Machine-learning estimates, not calculations

Compound	System	Theory	Remark	Result
rock-salt MgO	B_Mg substitutional defect in the first coordination shell of the Ca-on-Mg substitution	ML-HSE06	-	reaction energy gain for B_Mg(-1) + Ca_Mg(0) → B_Mg–Ca_Mg(-1) 0.48 eV
zinc-blende ZnS	copper interstitial beside chlorine in place of one sulfur atom	surrogate HSE06	-	binding energy for E_F pinned at the valence band's top -0.74 eV
zinc-blende SiGe	S on Si's site next to interstitial H, an ordered alloy	ML-HSE06	shallow levels aren't counted	E(0/-1) − E_VBM 1.01 eV
zinc-blende AlAs	fluorine on the arsenic site paired with indium at an aluminum site	estimated HSE06	-	binding energy, neutral complex from neutral partners 0.75 eV